compound & symmetry & system & theory & remark & result \\
\hline
Ag5Sb4 & I4/mmm & (1 1 4) surface & ML-DFT (r2SCAN) & - & surface energy 0.41 J m⁻² \\
I4/mmm Ca4P2O (101)/F-43m ZnSe (111)A heterojunction & - & - & ML-r²SCAN+rVV10 with HSE06 band edges & - & valence band offset of the film with respect to the substrate 0.65 eV \\
LaMg2VN4 & Pmn21 & (3 1 0) surface, from the bulk band edges & ML-hybrid DFT (HSE06) & - & ionization potential 4.31 eV \\
Hf0.66Al0.19Si0.15OxNy glass (N/(N+O) = 0.38) & - & - & ML-r²SCAN+rVV10 & a learned potential made the glass & E 160 GPa \\
Ta2W2N3 & R-3m & - & ML-DFT (r2SCAN) & - & ΔHf -0.75 eV/atom \\
a-Bi$_{0.58}$Ti$_{0.33}$Zn$_{0.09}$O$_{x}$ & - & - & ML-r²SCAN+rVV10 & a learned potential made the glass & E 66 GPa \\
ThSbTe & P4/nmm & - & ML-r²SCAN+rVV10 & - & estimated band gap 0.00 eV \\
RuV4S8 & P63/mmc & (11-24) surface & ML-DFT (LDA) & - & work function φ 5.23 eV \\